Every entry in this file is a machine-learned estimate of what the listed functional would return, not a calculated or measured result. Some random noise has been added.

If you need the work of separation for the Ir(001)/Bi2O3(010) interface with chlorine at 9.9 atoms per nm² (remark: not checked against measurements), surrogate DFT (r2SCAN) gives 0.06 J/m2.
Note on Cr on Hf's site next to interstitial Cr in HfO2 (Pca21): E_bind (energy released on pairing) for neutral pair from neutral constituents with surrogate hybrid DFT (HSE06) is 6.9 eV.
In this work, the segregation energy per dopant atom for a single cobalt interstitial at the interface of Si(100) with an overlayer of TiCu (remark: an idealized interface) at the surrogate DFT (r2SCAN) level is -2.6 eV.
The pairing energy (neutral pair from neutral constituents, positive if bound) obtained with surrogate hybrid DFT (HSE06) for the complex formed by a Zn vacancy and a Zr atom occupying a Zn lattice site (V_{Zn}–Zr_{Zn}) in cubic ZnTe is 2.9 eV.
The binding energy (positive if they attract) (between neutral defects) for Ti on Si's site next to interstitial H in diamond cubic Si (Fd-3m), according to surrogate hybrid DFT (HSE06), is 1.5 eV.
The value we adopt for the surrogate hybrid DFT (HSE06) pair binding energy (> 0 is attractive) for neutral pair from neutral constituents of the complex formed by a gold dopant on a boron site and an interstitial fluorine atom in zinc-blende BN is 2.03 eV.
Question: For Ni(111)/β-gallia-structured Al2O3(100) with hydrogen at 12.3 atoms per nm² between film and substrate (remark: this method failed a lab check: a work of adhesion's change between two substrates), what is the relaxed separation work in surrogate r2SCAN+rVV10? Answer: about 0.5 J/m2.
The stepwise interstitial binding energy that surrogate hybrid DFT (HSE06) assigns to the defect in diamond cubic elemental silicon made by adding the carbon interstitial to a cluster of three C substituted next to a vacancy (remark: all defects neutral) is 3.0 eV.
The surrogate hybrid DFT (HSE06) number for the pair binding energy (neutral defects, positive = bound) of Pd on Si's site next to W on Si's site in diamond cubic Si (Fd-3m) is 0.6 eV.
Applied to the CuZn(110)/MoB2(01-12) stack with boron at a coverage of 3/4 ML between the layers (remark: this method has passed no lab check, and failed one on pairs that react), surrogate r2SCAN+rVV10 gives the relaxed film-substrate work of separation as 2.90 J/m2.
The short answer is that the surrogate hybrid DFT (HSE06) total cluster binding energy for a complex of one vacancy and two S and two Te on adjoining lattice sites in diamond-cubic Ge (Fd-3m, cubic) (remark: all defects neutral) is about 8.6 eV.
For a defect pair of an interstitial Fe atom and an interstitial B atom in α-germanium, the surrogate hybrid DFT (HSE06) binding energy Eb (neutral pair from neutral constituents, energy cost of separating the pair) is 2.4 eV.
Applied to the scandium-yttrium pair (Sc_{Zn}–Y_{Zn}) in zinc blende ZnSe, surrogate hybrid DFT (HSE06) gives the pair binding energy (positive if bound) for neutral pair from neutral constituents as 0.17 eV.
